Approximate values from a learned model for materials that may not exist.

Within ML-r2SCAN shifted to the HSE06 gap, LaO₄V [Pmmn, orthorhombic] is found to have a lowest photon energy with direct absorption coefficient α_dir ≥ 1 μm⁻¹ of 4.70 eV.

Within ML-r2SCAN shifted to the HSE06 gap, LiSeO₂ [P2/c, monoclinic] is found to have a lowest photon energy with direct absorption coefficient α_dir ≥ 1 μm⁻¹ of 2.35 eV.

Within ML-r2SCAN shifted to the HSE06 gap, MgSm₂S₄ (magnesium samarium sulfide) [P2/m, monoclinic] is found to have a lowest photon energy with direct absorption coefficient α_dir ≥ 1 μm⁻¹ of 3.08 eV.

Within ML-r2SCAN shifted to the HSE06 gap, Cs₃Sr₂US₆ (cesium strontium uranium sulfide) [C2/m, monoclinic] is found to have a lowest photon energy with direct absorption coefficient α_dir ≥ 1 μm⁻¹ of 3.47 eV.

Within ML-r2SCAN+rVV10 shifted to the HSE06 gap, Cs3RbNa2As2 [P3m1] is found to have a lowest photon energy with direct absorption coefficient α_dir ≥ 1 μm⁻¹ of 1.05 eV.

Within ML-r2SCAN shifted to the HSE06 gap, neodymium oxytelluride [P6₃/mmc, hexagonal] is found to have a lowest photon energy with direct absorption coefficient α_dir ≥ 1 μm⁻¹ of 2.72 eV.

CuAu2O4 [I41/a] was studied in ML-r2SCAN+U shifted to the HSE06 gap, where its lowest photon energy with direct absorption coefficient α_dir ≥ 1 μm⁻¹ equals 2.64 eV.

RhAgP₂Se₆ [C2, monoclinic] was studied in ML-r2SCAN+rVV10 shifted to the HSE06 gap, where its lowest photon energy with direct absorption coefficient α_dir ≥ 1 μm⁻¹ equals 1.61 eV.